Estimates for ideal, clean interfaces

LiGa(111) on top of Co2MnSn(111) by ML-estimated r2SCAN+rVV10 → work of separation 2.82 J/m²
Al(100) on top of PdCoO2(01-15) by ML-estimated r2SCAN+rVV10 → work of separation 3.88 J/m²
BaHI(001) on top of AlF3(10-14) by ML-estimated r2SCAN+rVV10 → work of separation 0.42 J/m²
Ru(0001) on top of tetragonal YSi2(001) by ML-estimated r2SCAN+rVV10 → work of separation 4.2 J/m²
NbSb2(001) on top of Pt2Ge(10-10) by ML-estimated r2SCAN+rVV10 → work of separation 3.09 J/m²
BaMg2P2(10-11) on top of KCl(100) by ML-estimated r2SCAN+rVV10 → work of separation 0.48 J/m²
Fm-3m VN(100) on F-43m NiMnSb(100) by ML-estimated r2SCAN+rVV10 → work of separation 3.05 J/m²
Be(0001) bonded to WB(110) by ML-estimated r2SCAN+rVV10 (remark: this method has passed no lab check, and failed one on pairs that react) → work of separation 3.22 J/m²
Dy(10-10) on top of Cu6Sn5(001) by ML-estimated r2SCAN+rVV10 → work of separation 2.88 J/m²
Pm-3m BaNbO3(110) on Pm-3m YPt3(110) by ML-estimated r2SCAN+rVV10 → work of separation 2.82 J/m²
RbCl(100) on top of BaSe(100) by ML-estimated r2SCAN+rVV10 → work of separation 0.55 J/m²
Fm-3m MgO(100) on Cmme Pb2OClF(010) by ML-estimated r2SCAN+rVV10 → work of separation 0.27 J/m²
Pm-3m TlCl(110) on Cmcm Ta3N5(001) by ML-estimated r2SCAN+rVV10 → work of separation 1.04 J/m²
TbHg(111) on top of rhombohedral LaAlO3(0001) by ML-estimated r2SCAN+rVV10 (remark: this method failed a lab check: work of separation) → work of separation 1.6 J/m²
Y2C3(100) on top of Ti3InN(100) by ML-estimated r2SCAN+rVV10 → work of separation 2.98 J/m²
Hf5Si3(0001) on top of Mg3Sb2(0001) by ML-estimated r2SCAN+rVV10 (remark: this method failed a lab check: work of separation) → work of separation 2.75 J/m²